Crystal & Symmetry & System & Functional & Result \\
\hline
orthorhombic yttrium bromide (YBr3) & Pnma & bromine vacancy diffusion, ion charge: -1, path: the easiest & ML-r2SCAN on a learned potential's paths & migration barrier 0.55 eV \\
ZnCdSi2As4 & I-4 & (100) surface, from the bulk band edges & ML-r2SCAN meta-GGA & ionization energy 5.20 eV \\